Estimated by a model fitted to DFT

Calculations on c-BN(110) on cubic Cs2PtCl6(110) with estimated r²SCAN+rVV10 yield an ideal work of separation of 0.3 J m⁻². Calculations on orthorhombic RuGa2(001) on trigonal Ge2Sb2Te5(0001) with estimated r²SCAN+rVV10 yield an ideal work of separation of 1.1 J m⁻². With estimated r²SCAN+rVV10, we obtain for tetragonal MnAl(001) on tetragonal FePt(100) an ideal work of separation of 5.1 J m⁻². With estimated r²SCAN+rVV10, we obtain for Al(001) on HfN(001) (rock salt structure) (remark: this method has passed no lab check, and failed one on pairs that react) an ideal work of separation of 2.1 J m⁻². With estimated r²SCAN+rVV10, we obtain for cubic Ge(110) on trigonal Se(10-10) an ideal work of separation of 0.7 J m⁻². Calculations on hexagonal ZrB2(10-11) on rhombohedral Sr2NBr(10-14) with estimated r²SCAN+rVV10 (remark: this method failed a lab check: work of separation) yield an ideal work of separation of 0.9 J m⁻². With estimated r²SCAN+rVV10, we obtain for tetragonal Ga2AsP(001) [zincblende (100)] on orthorhombic SrHfO3(010) an ideal work of separation of 1.5 J m⁻². With estimated r²SCAN+rVV10, we obtain for La(111) on Ga-ended Ti2GaC(0001) (211 MAX structure) (remark: this method has passed no lab check, and failed one on pairs that react) an ideal work of separation of 2.7 J m⁻². With estimated r²SCAN+rVV10, we obtain for cubic Mo3Ge(110) on fcc Pd(100) an ideal work of separation of 4.8 J m⁻². Calculations on fcc Pt(100) on monoclinic CuAl(001) with estimated r²SCAN+rVV10 yield an ideal work of separation of 5.7 J m⁻². Calculations on orthorhombic CsO(011) on trigonal La2O2Se(0001) with estimated r²SCAN+rVV10 yield an ideal work of separation of 0.2 J m⁻². With estimated r²SCAN+rVV10, we obtain for BaSO4(100) (baryte type) with a Ni(111) overlayer (remark: this method failed a lab check: a work of adhesion's change between two substrates) an ideal work of separation of 0.6 J m⁻². Calculations on I4/mmm In(101) on Fm-3m LaS(100) with estimated r²SCAN+rVV10 yield an ideal work of separation of 1.2 J m⁻². With estimated r²SCAN+rVV10, we obtain for monoclinic Nb2O5(001) on monoclinic MgV2O6(10-1) an ideal work of separation of 0.7 J m⁻². With estimated r²SCAN+rVV10, we obtain for orthorhombic AuSn4(010) on cubic HfC(100) an ideal work of separation of 1.7 J m⁻². Calculations on cubic ScPt3(100) on tetragonal AlInP2(100) [zincblende (110)] with estimated r²SCAN+rVV10 (remark: this method failed a lab check: work of separation) yield an ideal work of separation of 3 J m⁻². With estimated r²SCAN+rVV10, we obtain for Fm-3m Rb2TeCl6(111) on R-3m BaTiF6(11-20) an ideal work of separation of 0.3 J m⁻². With estimated r²SCAN+rVV10, we obtain for cubic LuRh2(110) on L10 MnPt(110) an ideal work of separation of 3.8 J m⁻². With estimated r²SCAN+rVV10, we obtain for Cmcm YGe3(010) on P4/mmm CuAu(001) an ideal work of separation of 2.9 J m⁻². With estimated r²SCAN+rVV10, we obtain for rock-salt ErAs(100) on L12 NbIr3(111) an ideal work of separation of 2.8 J m⁻². With estimated r²SCAN+rVV10, we obtain for B2 HoMg(100) on monoclinic TaAs2(20-1) an ideal work of separation of 3.1 J m⁻². With estimated r²SCAN+rVV10, we obtain for tetragonal BaTiO3(110) on tetragonal Ba2SnO4(001) an ideal work of separation of 0.7 J m⁻². Calculations on Heusler Co2MnGe(110) on hexagonal K3P(0001) with estimated r²SCAN+rVV10 (remark: this method failed a lab check: work of separation) yield an ideal work of separation of 0.8 J m⁻². Calculations on fcc Au(100) on β′-NbRu(110) with estimated r²SCAN+rVV10 yield an ideal work of separation of 3.7 J m⁻².